orthorhombic La3AgSiTe7 [Amm2] was studied in ML-r2SCAN+rVV10 shifted to the HSE06 gap, where its ideal solar conversion efficiency of a 0.5 micron thick PV cell without phonon-assisted absorption equals 19.8 %.

monoclinic Sr4Gd2TaSbO12 [Pm] was studied in ML-r2SCAN shifted to the HSE06 gap, where its ideal solar conversion efficiency of a 0.5 micron thick PV cell without phonon-assisted absorption equals 0.0 %.

Within ML-r2SCAN+rVV10 shifted to the HSE06 gap, triclinic Gd9Lu3Mg2Br15Cl5 [P-1] is found to have an ideal solar conversion efficiency of a 0.5 micron thick PV cell without phonon-assisted absorption of 20.0 %.

Within ML-r2SCAN shifted to the HSE06 gap, Hf2Tl5Mo3As5O30 [P21] is found to have an ideal solar conversion efficiency of a 0.5 micron thick PV cell without phonon-assisted absorption of 0.2 %.

monoclinic KNbF6 (potassium niobium fluoride) [Pm] was studied in ML-r2SCAN shifted to the HSE06 gap, where its ideal solar conversion efficiency of a 0.5 micron thick PV cell without phonon-assisted absorption equals 0.0 %.

Within ML-r2SCAN+rVV10 shifted to the HSE06 gap, monoclinic Rb2BiNpS4 (rubidium bismuth neptunium sulfide) [P2/m] is found to have an ideal solar conversion efficiency of a 0.5 micron thick PV cell without phonon-assisted absorption of 16.8 %.

triclinic C4H16B5NO11 [P1] was studied in ML-r2SCAN+rVV10 shifted to the HSE06 gap, where its ideal solar conversion efficiency of a 0.5 micron thick PV cell without phonon-assisted absorption equals 0.0 %.

monoclinic Cs3Na9In4Ag2Bi6 [Pm] was studied in ML-r2SCAN shifted to the HSE06 gap + spin-orbit coupling, where its ideal solar conversion efficiency of a 0.5 micron thick PV cell without phonon-assisted absorption equals 6.3 %.